Surrogate-model predictions

compound	space group	system	theory	remark	result
α-Al2O3	-	Cd_Al-V_O pair	ML-predicted HSE06	shallow levels aren't counted	+1/0 ionization level above the VBM 3.67 eV
rutile TiO2	-	complex of a F_O substitution and a K_i interstitial	ML-HSE06	shallow levels aren't counted	ε(+2/+1) above the valence band maximum 3.13 eV
hexagonal La2O3	-	one F atom in place of a host O atom and Sr at a site normally held by La on neighbouring sites	estimated HSE06	shallow levels aren't counted	ε(+1/0) above the valence band maximum 0.45 eV
4H-SiC	P63mc	Ti on C's site next to interstitial F	ML-HSE06	shallow levels aren't counted	ε(+1/0) above the valence band maximum 1.19 eV
bixbyite In2O3	Ia-3	N_O substitution paired with interstitial Ni	ML-HSE06	shallow levels aren't counted	transition level above valence band (+6/+5) 0.4 eV
monoclinic HfO2	-	single Fe interstitial with substitutional As on the O site as its nearest neighbour	ML-estimated HSE06	shallow levels aren't counted	thermodynamic charge transition level (+5/+3) from the valence band 1.57 eV
tetragonal rutile SnO2	-	complex of substitutional carbon on the oxygen sublattice and substitutional calcium on the tin sublattice	ML-predicted HSE06	shallow levels aren't counted	position of the +4/+2 level above the VBM 1.58 eV